| Formula | Space group | Theory | Estimated band gap [eV] |
|---|---|---|---|
| Mg₃₂SnC₁₅ | Im3̄m, #229 | ML-G0W0 from HSE06 with spin-orbit coupling | 0.91 |
| LiTlCd₂FeS₄ | P3m1, #156 | ML-HSE06 | 2.01 |
| Na₂Mg₂OS₂ | I4/mmm, #139 | ML-HSE06 | 4.40 |
| TlAg₇As₃Se₁₁ | P2₁, #4 | ML-HSE06 | 0.06 |
| KAgAl₂Se₄ | Imm2, #44 | ML-GW (G0W0 from HSE06) | 3.42 |
| La4BiPSe2 | C2/m | ML-HSE06 | 0.00 |
| CaZn₂CuHg₂F₁₂ | Imm2, #44 | ML-HSE06 | 3.90 |
| Na₆WNiAs₄ | I222, #23 | ML-HSE06 | 0.94 |
| Sb₂ThSe₄ | Cccm, #66 | ML-HSE06 | 0.00 |
| Ni₄Si₅ | P4̄c2, #116 | ML-HSE06 | 0.00 |
| ordered Sr₀.₂₅Ca₀.₇₅Se | Pm3̄m, #221 | ML-HSE06 | 3.01 |
| Ag₃Ti₃S₈ | R3̄m, #166 | ML-HSE06 | 0.00 |